# Values estimated by a neural network for real and hypothetical materials

With ML-r2SCAN, we obtain for SrZr4Sn2RuO11 (Fd-3m) a frequency of the strongest IR mode of 388 cm⁻¹. Calculations on GaHfO3 (P-1) with ML-r2SCAN+U and HSE06 yield a frequency of the strongest IR mode of 415 cm⁻¹. Calculations on TlBiTe2 (thallium bismuth ditelluride) (R-3m) with ML-r2SCAN+rVV10 and r2SCAN yield a frequency of the strongest IR mode of 51.4 cm⁻¹. Calculations on Rb3SiNO3F6 (P63/mmc) with ML-r2SCAN yield a frequency of the strongest IR mode of 1253 cm⁻¹. With ML-r2SCAN, we obtain for FeLa2BaO5 (P4/mbm) a frequency of the strongest IR mode of 295 cm⁻¹. Calculations on RbNdS2 (R-3m) with ML-r2SCAN+rVV10 and r2SCAN yield a frequency of the strongest IR mode of 169 cm⁻¹. With ML-r2SCAN, we obtain for Ga2Li5Br5F16 (Amm2) a frequency of the strongest IR mode of 461 cm⁻¹. Calculations on In5Mo2O12 (Pmn21) with ML-r2SCAN+U and HSE06 yield a frequency of the strongest IR mode of 445 cm⁻¹. Calculations on WMn3O6 (R-3) with ML-r2SCAN+U and HSE06 yield a frequency of the strongest IR mode of 473 cm⁻¹. Calculations on MnTiS3 (R-3) with ML-r2SCAN+rVV10 and r2SCAN yield a frequency of the strongest IR mode of 217 cm⁻¹. With ML-r2SCAN, we obtain for Ca2Sr5Ba3N5Cl5 (R3m) a frequency of the strongest IR mode of 272 cm⁻¹. Calculations on IrPdZnO6 (P-31c) with ML-r2SCAN and HSE06 yield a frequency of the strongest IR mode of 570 cm⁻¹.